Estimates for ideal, clean interfaces

According to ML-estimated r2SCAN+rVV10, Ca(001) deposited on LaPO4(001) (remark: this method failed a lab check: a work of adhesion's change between two substrates) has a W_sep of 0.98 J/m^2.
At the ML-estimated r2SCAN+rVV10 level, Pca21 CoAsS(010) on R-3m NaLuS2(10-14) shows a W_sep of 0.81 J/m^2.
According to ML-estimated r2SCAN+rVV10, the ZrS(001) [P4/nmm]/Zn2V2O7(110) [C2/m] interface (remark: this method failed a lab check: work of separation) has a W_sep of 0.96 J/m^2.
At the ML-estimated r2SCAN+rVV10 level, the Th(110) [Fm-3m]/HfN(100) [Fm-3m] interface shows a W_sep of 1.99 J/m^2.